formula & space group & system & theory & remark & result \\
\hline
ZnGa$_4$SnTi$_3$O$_{15}$ & P2$_1$/m, no. 11 & (001) surface plane & ML-r²SCAN & - & E$_{surf}$ 0.66 J m-2 \\
cubic lead titanate (110) grown on cubic SiGe(110) & - & - & ML-r2SCAN+rVV10 & this method failed a lab check & work of separation 2.01 J m-2 \\
Ba2SrAsN & P-1 & - & ML-r²SCAN & - & predicted band-gap energy 0.77 eV \\
Mg$_3$Rh$_4$O$_9$ & R32, no. 155 & - & ML-r²SCAN & - & bulk modulus B$_0$ 191 GPa \\
PbSn3O4F6 & Fm-3m & - & ML-r²SCAN & - & ε(0) 16.5 \\
NaBi$_2$Te$_4$ & R$\bar{3}$m, no. 166 & (0001) surface plane & ML-r2SCAN+U+rVV10 & - & E$_{surf}$ 0.17 J m-2 \\
two-layer CrP$_2$S$_7$ & - & - & ML-r2SCAN+rVV10 & this method failed a lab check & work of separation 0.222 J m-2 \\
RhIr & R$\bar{3}$m, no. 166 & (01$\bar{1}$8) surface plane & an ML model of the study of adsorption in HSE06+D4 (starting from r2SCAN+rVV10's structures) & - & energy change on sulfur adsorption using the HSE06 hybrid functional with Grimme's D4 dispersion -2.68 eV \\
PbHoCuSe$_3$ & Pnma, no. 62 & Cu diffusion via vacancies, ion charge: 2, path: the easiest & ML-r2SCAN+rVV10 on a learned potential's paths & - & diffusion barrier 1.01 eV \\
Ca3NiSi2 & Pnma & (101) surface & ML-r²SCAN & - & E$_{vac}$ − E$_F$ 2.58 eV \\
OCa & C2, no. 5 & (11$\bar{1}$) surface plane & ML-r2SCAN+rVV10 & - & ionisation energy 4.05 eV \\
ZnSi$_4$HgO$_{10}$ & P2$_1$2$_1$2$_1$, no. 19 & - & ML-r²SCAN & - & hole effective mass m$_h$* 9.9 mₑ \\
CCoSn & P$\bar{6}$2m, no. 189 & - & ML-r2SCAN, from the Fermi surface & - & directionally averaged Drude plasma energy 3.58 eV \\
non-crystalline Bi–Nb–Ca–O (18.4 at.% Bi, 13.4 at.% Nb, 3.5 at.% Ca and 64.7 at.% O) & - & - & ML-r2SCAN with HSE06's shift & a learned potential made the glass; this method failed a lab check & predicted Tauc band gap 3.71 eV \\
amorphous silica–MoOs interface & - & - & ML-r²SCAN & a learned potential made the glass; this method failed a lab check & effective work function (EWF) 4.14 eV \\
zinc telluride (001)/AuCu$_3$ interface & - & - & ML-r²SCAN & - & interfacial energy per unit area (γ$_{int}$) 0.96 J m-2 \\
gallium(010) in contact with tin dioxide (110) (rutile type) & - & - & ML-r2SCAN+rVV10 & this method failed a lab check & work of separation 1.62 J m-2 \\
single-layer tin diselenide supported on tungsten(110) & - & - & ML-r2SCAN+rVV10 & - & W$_{ad}$ (unrelaxed) 6.30 J m-2 \\
aluminum nitride (000$\bar{1}$)/Zr$_2$Ag interface & - & - & ML-r2SCAN with HSE06 band edges & this method failed a lab check & electron Schottky barrier 1.32 eV \\
Tl$_2$AgVS$_4$ & Fddd, no. 70 & neutral S-site vacancy, in the sulfur-rich limit & ML-r2SCAN+rVV10 & - & formation energy E$_f$ 2.36 eV \\
aluminium & Fm$\bar{3}$m, no. 225 & dilute Mn dopant & ML-r²SCAN & - & solution energy referenced to the solute's elemental chemical potential -0.61 eV \\
Tb2Pt9Sn3 & C2/c & - & ML-r²SCAN & - & formation enthalpy -0.81 eV/atom \\
cubic cobalt monosilicide (110) grown on monoclinic manganese phosphorus trisulfide (001) & - & - & ML-r2SCAN+rVV10 & this method failed a lab check & work of separation 0.35 J m-2 \\
non-crystalline Sn–Zn–In–O (22.7 at.% Sn, 11.7 at.% Zn, 3.4 at.% In and 62.2 at.% O) & - & - & ML-r2SCAN+rVV10 & a learned potential made the glass & energy of formation -1.71 eV/atom \\